Rough figures, taken from calculations and perturbed at random

| crystal | case | theory | remark | result |
|---|---|---|---|---|
| monoclinic HfO2 | nearest-neighbor pair of a Cu_i interstitial and S in place of one O atom | approximate HSE06 | a level of S_O–Cu_i may be missing | binding energy (positive if they attract) (Fermi level at the conduction band's bottom) 1.05 eV |
| B4 ZnO | Al_Zn-N_O pair | approximate HSE06 | - | binding energy, neutral complex from neutral partners 1.87 eV |